Properties predicted by machine learning for materials that may not exist (not first-principles results)

Task: estimate the ML-r2SCAN result for BaCaAg2 (P4/mmm).
Answer: absorption cross section per unit volume of a small sphere in water from 400 to 700 nm 27 μm²/μm³

Q: What does ML-r2SCAN+rVV10 give for Sr8HoMn4Ga3Te20 (Cm) (remark: 4f moments left out)?
A: The spin polarization at E_F is 99 %.

Q: What does ML-r2SCAN+rVV10 give for V3Sb(100)/TaB2(10-11)?
A: The V_CPD is -0.9 eV.

Q: What does ML-r2SCAN give for Be6V6Si2Ni11Ge13 (Pmm2)?
A: The DOS(E_F) is 0.29 per eV per atom.